ML estimates for materials that may not exist.

At the ML model of a dielectric-dependent hybrid with spin–orbit coupling level, Sr0.5Ca0.5Zr0.75Hf0.25O3/NaSbO3 on KTa0.5Nb0.5O3(001) (remark: this method failed a lab check) shows a VBO (Sr0.5Ca0.5Zr0.75Hf0.25O3 − NaSbO3) of 0.18 eV.
According to ML-r2SCAN, a dilute Bi solute in Co (P63/mmc) has a solution enthalpy referenced to the pure solute element of 2.70 eV.
According to ML-r2SCAN, intermetallic NbMg5Rh4 (P4/mmm, #123) has a ΔE_f of -0.40 eV atom⁻¹.
According to ML-r2SCAN+rVV10, the (21-30) surface of BeCuGa2O4 (P-6m2) has a surface energy of 1.33 J/m².
At the ML-r2SCAN+rVV10 with HSE06 band edges level, cadmium sulfide (110) (F-43m) covered by nickel carbide (01-12) (R-3c) (remark: this method failed a lab check) shows an n-SBH of 0.19 eV.
According to ML-r2SCAN, YRhIn5 (P4/mmm) has a ΔE_f of -0.54 eV atom⁻¹.
According to ML-r2SCAN+rVV10, the (001) surface of EuV2Bi2 (I4/mmm) has a surface energy of 0.73 J/m².
According to ML-r2SCAN+rVV10, intermetallic Cs2ZrBi2 (Ibam, #72) has a hole effective mass m_p* of 0.41 mₑ.
At the ML-r2SCAN+D3 level, amorphous Sb28Ge20S52 (remark: a learned potential made the glass) shows a ΔE_f of -0.17 eV atom⁻¹.
According to ML-r2SCAN, intermetallic SrNiAg3 (Cmcm, #63) has a ΔE_f of -0.04 eV atom⁻¹.
At the ML-r2SCAN level, Pr4SbHg3 (I4/mmm, #139) shows a ΔE_f of -0.77 eV atom⁻¹.
At the ML-r2SCAN+rVV10 level, amorphous Ta60Hf18Ti14Nb8 oxide (remark: a learned potential made the glass) shows an energy of formation of -3.16 eV atom⁻¹.